Machine-learning estimates, not calculations

| Crystal | Theory | Remark | Work of separation [J/m²] |
|---|---|---|---|
| monoclinic Ni₃Sn₄(100)/tetragonal copper gallium diselenide (101) junction | ML-estimated r2SCAN+rVV10 | this method failed a lab check: work of separation | 1.6 |
| P63/mmc Zr2InN(0001) on P6/mmm ScB2(0001) | ML-estimated r2SCAN+rVV10 | - | 8.3 |
| rhombohedral TiNb₃O₆(10-11)/tetragonal zinc germanium phosphide (110) junction | ML-estimated r2SCAN+rVV10 | - | 1.2 |
| P6/mmm MgB2(10-10) on P63/mmc Ti2InN(10-10) | ML-estimated r2SCAN+rVV10 | - | 3.3 |
| α-BiTaO₄(010)/rock-salt lithium fluoride (100) junction | ML-estimated r2SCAN+rVV10 | - | 0.2 |
| Fm-3m Pb(111) on R-3 CaPtF6(01-12) | ML-estimated r2SCAN+rVV10 | this method failed a lab check: work of separation | 0.7 |
| fluorite-type mercuric fluoride (110)/rhombohedral NaScO₂(10-14) junction | ML-estimated r2SCAN+rVV10 | - | 1.2 |
| Pu2C3-type yttrium sesquicarbide (110)/hexagonal magnesium(0001) junction | ML-estimated r2SCAN+rVV10 | - | 1.3 |